A fitted model's guesses for real and hypothetical materials (not calculations).

ML-r²SCAN+rVV10 run on orthorhombic MgCd2Te2S (3 1 0) [Cmc21] finished: ionization energy = 5.97 eV
ML-r²SCAN+rVV10 with HSE06 band edges run on AlInP2(001) [P-4m2] [zincblende (100)] with a GST(0001) [P-3m1] overlayer finished: valence offset (film less substrate) = 0.12 eV
ML-r2SCAN meta-GGA run on amorphous 63.9SiO2–24.5Al2O3–11.6La2O3 (mol%) (remark: a learned potential made the glass) finished: predicted gap with tail states = 4.31 eV
ML-r²SCAN, from the Fermi surface run on rhombohedral LaAuBi [R-3m] finished: mean plasma frequency = 1.66 eV
ML-r²SCAN+rVV10 with HSE06 band edges run on titanium disulfide contact to bismuth oxybromide monolayer (remark: this method failed a lab check) finished: electron barrier = 1.07 eV
ML-r2SCAN meta-GGA run on Mg-Tschermak pyroxene (MgAl2SiO6) finished: static dielectric constant = 7.3
ML-r²SCAN+rVV10 with HSE06 band edges run on tungsten(110)–scandium disilicate (111) (thortveitite type) interface finished: electron barrier = 2.01 eV
an ML model of the study of a defect (r²SCAN+rVV10, against HSE06's band edges) run on cubic HoPdSb [F-43m], H_i (remark: further charges may be stable) finished: defect's formation energy in mid-gap, under the growth that favours it = 1.51 eV